These calculated values have been blurred a little, so none is exact.

For F<sub>i</sub> diffusion in zinc-blende cadmium telluride (F-43m, q=-1), the migration barrier in all three dimensions expected from approximate r²SCAN is 0.47 eV.
As for I4/mmm TaNi2(112) on P-4m2 HgCdTe2(001) [zincblende (100)] (remark: this method failed a lab check: work of separation), the work per unit area to separate the interface into two free surfaces with approximate r2SCAN+rVV10 comes out at 2.53 J/m².
The predicted (2+/4+) CTL above the VBM for an oxygen divacancy (v<sub>O</sub>–v<sub>O</sub>) in α-quartz germanium dioxide (remark: v_O–v_O(+4) may not be converged; v_O–v_O(+2) may not be converged), using approximate r²SCAN, is about 1.3 eV.
The approximate r2SCAN (Ansatz, on a learned potential's structure, mesh ang: 24, spin orbit: True) functional places the grain boundary segregation energy per defect for the W Σ9(114) GB (model 2) with one interstitial Cl atom at position 2 and one substitutional Cl atom at the large-volume site at about -2.59 eV.
The approximate r2SCAN+rVV10 value of the unrelaxed W<sub>sep</sub> for Sb(0001)/single-layer phosphorene is 0.3 J/m².
